Estimated by a model fitted to DFT

With ML-estimated HSE06, we obtain for K on Hf's site next to Si on Hf's site in monoclinic HfO2 a binding energy (positive if they attract) (between neutral defects) of 2 eV.
With estimated HSE06, we obtain for a complex of Sc occupying one Si site and Ga substituting for C at nearest-neighbour separation in 4H-SiC a defect-pair binding energy for Ga_C(-1) + Sc_Si(-1) → Ga_C–Sc_Si(-2) of -0.82 eV.
Calculations on a Cr_i interstitial beside Y at a Zr site in baddeleyite (ZrO2) with ML-predicted HSE06 (remark: shallow levels aren't counted) yield an energy of the -1/-2 transition above the valence band top of 4.97 eV.
With ML-HSE06, we obtain for the first-neighbour pair formed by an interstitial H atom and substitutional Be on the Ga site in wurtzite GaN [P63mc] a binding energy (positive if they attract) (between neutral defects) of 4.43 eV.